Surrogate-model predictions.

* NbSnBi6Sb2S (Fddd): ML-r2SCAN ωp 3.1 eV
* La4Sc6Sn5Ge3Sb2 (P4mm): ML-r2SCAN ωp 2.4 eV
* PrPtP (P63/mmc): ML-r2SCAN ωp 3.1 eV
* Ni3Mg (Pm-3m): ML-r2SCAN ωp 5.2 eV
* Y3Zn2Sn (P4/mmm): ML-r2SCAN ωp 3.3 eV
* ordered Hf0.5Zr0.5C (R-3m): ML-r2SCAN ωp 3.5 eV
* LaPdPt3B (P6/mmm): ML-r2SCAN ωp 3.9 eV
* SrMgCrRu4Pt (P3m1): ML-r2SCAN ωp 3.7 eV
* NiP13C3 (C2): ML-r2SCAN ωp 1.4 eV
* K3Os2P3 (P21/m): ML-r2SCAN ωp 1.7 eV
* La6Pt4Bi (P21/m): ML-r2SCAN ωp 2.0 eV
* Y2Sc2Zn9Rh4 (I4/mmm): ML-r2SCAN ωp 3.5 eV